compound; space group; system; functional; remark; (1+/0) donor level above the valence band [eV]
cubic InP; F-43m, no. 216; Sn at the In position (Sn_In); ML-DFT-HSE06; further charges may be stable; 1.41
monoclinic InGa3N4; Cm, no. 8; H interstitial (H_i); ML-r2SCAN with HSE06 band edges; further charges may be stable; 2.15
orthorhombic Mg2(BO3)F; Pnma, no. 62; N at the O position (N_O); ML-r2SCAN with HSE06 band edges; further charges may be stable; 0.01
rhombohedral IrF3; R-3c, no. 167; S at the F position (S_F); ML-r2SCAN with HSE06 band edges; further charges may be stable; 0.52
SrSnO3; Pnma; La on Sr's site; ML-DFT-HSE06; further charges may be stable; 3.57
trigonal MgCdTe2; P3m1, no. 156; Zn at the Mg position (Zn_Mg); ML-r2SCAN+rVV10 with HSE06 band edges; further charges may be stable; 0.01
trigonal CaRhTeO6; P-31c, no. 163; O monovacancy (V_O); ML-DD-RSH-CAM; further charges may be stable; 1.79
orthorhombic BiAsO3; P2_12_12, no. 18; Bi self-interstitial (Bi_i); ML-DFT-HSE06; further charges may be stable; 2.61
CsMg7Ag7S11; Pmm2; N on S's site; ML-DFT-HSE06; further charges may be stable; 0.01
monoclinic Mn2SnS6; C2/m, no. 12; F at the S position (F_S); ML-DFT-HSE06; further charges may be stable; 0.81
Ca6Sb2AsP; P21/c; La on Ca's site; ML-r2SCAN+rVV10 with HSE06 band edges; further charges may be stable; 1.62
monoclinic Cu3In2GaSe6; C2, no. 5; Sn at the In position (Sn_In); ML-DFT-HSE06; further charges may be stable; 0.94
triclinic Sr2HfTiO6; P-1, no. 2; H at the O position (H_O); ML-r2SCAN with HSE06 band edges; further charges may be stable; 3.82
hexagonal CdSe; P6_3mc, no. 186; Se-on-Cd antisite (Se_Cd); ML-DFT-HSE06; further charges may be stable; 0.48
monoclinic ScVO2(SeO3)2; P2_1/c, no. 14; H interstitial (H_i); ML-r2SCAN with HSE06 band edges; further charges may be stable; 2.00
triclinic BeIn2SiS4; P-1, no. 2; S monovacancy (V_S); ML-DD-RSH-CAM; further charges may be stable; 0.69
TiO2; P21/c; interstitial H; ML-DFT-HSE06; further charges may be stable; 3.34
monoclinic Ca2PtSnO6; P2_1/c, no. 14; In at the O position (In_O); ML-r2SCAN with HSE06 band edges; further charges may be stable; 1.63
cubic ZrMo2O8; P2_13, no. 198; Cl at the O position (Cl_O); ML-DFT-HSE06; further charges may be stable; 3.54
cubic Ta3Ir4In2Sb3; P-43m, no. 215; In self-interstitial (In_i); ML-r2SCAN+rVV10 with HSE06 band edges; further charges may be stable; 1.18
monoclinic MgZn7O8; Cm, no. 8; Cl at the O position (Cl_O); ML-DFT-HSE06; further charges may be stable; 2.79
tetragonal Ag2ScAlSe4; I-4, no. 82; Hf at the Sc position (Hf_Sc); ML-DFT-HSE06; further charges may be stable; 2.16
alphaII-VO(PO4); -; N at the O position (N_O); ML-DFT-HSE06; further charges may be stable; 0.85
orthorhombic SrCaPdO3; Imm2, no. 44; Ca self-interstitial (Ca_i); ML-DFT-HSE06; further charges may be stable; 1.78
Cu2CdSnSe2S2; C2; In on Cd's site; ML-DD-RSH-CAM; further charges may be stable; 1.22
cubic In3AlAs4; P-43m, no. 215; Ni at the In position (Ni_In); ML-DFT-HSE06; further charges may be stable; 0.01
monoclinic Ca4Nb2O9; P2_1/c, no. 14; W at the Nb position (W_Nb); ML-DD-RSH-CAM; further charges may be stable; 4.70
monoclinic KLiO2; C2/m, no. 12; Er at the K position (Er_K); ML-DFT-HSE06; "further charges may be stable; 4f levels left out"; 3.19
beta-BaZrF6; -; La at the Ba position (La_Ba); ML-r2SCAN with HSE06 band edges; further charges may be stable; 7.48
MgPdPt2O6; Cmmm; interstitial O; ML-r2SCAN with HSE06 band edges; further charges may be stable; 0.37
orthorhombic Ba5P2O2; Ima2, no. 46; P monovacancy (V_P); ML-r2SCAN+rVV10 with HSE06 band edges; further charges may be stable; 1.62
cubic Na6CdCl8; Fm-3m, no. 225; Y at the Cd position (Y_Cd); ML-DFT-HSE06; further charges may be stable; 4.56